# Predictions of a model fitted to DFT for known or invented materials

ML-r2SCAN run on Ga2BaTeO6 (C2/c) finished: mean electron mass = 2.13 electron masses
ML-r²SCAN+rVV10 run on olivine-type SnMg2Se4 finished: mean electron mass = 0.49 electron masses
ML-r²SCAN+rVV10 run on PdRbCsCl4 (Pmmm) finished: mean electron mass = 1.18 electron masses
ML-r2SCAN run on YOF (Pnnm) finished: mean electron mass = 0.92 electron masses
ML-r2SCAN run on TiIrBi (F-43m) finished: mean electron mass = 0.273 electron masses
ML-r2SCAN run on Al7ScHf2Cs8O20 (Pc) finished: mean electron mass = 0.47 electron masses
ML-r2SCAN run on KNa2Cu3P2 (R-3m) finished: mean electron mass = 0.261 electron masses
ML-r2SCAN run on VTmLiAsO7 (P2_1) finished: mean electron mass = 5.1 electron masses
ML-r²SCAN+rVV10 run on Hg10H8N4I4 (P-1) finished: mean electron mass = 0.38 electron masses
ML-r2SCAN run on AgYSrS3 (Pnma) finished: mean electron mass = 0.82 electron masses
ML-r²SCAN+rVV10 run on Ba2PH4S6 (C2) finished: mean electron mass = 1.15 electron masses
ML-r2SCAN run on K2HLuO2 (P-1) finished: mean electron mass = 1.21 electron masses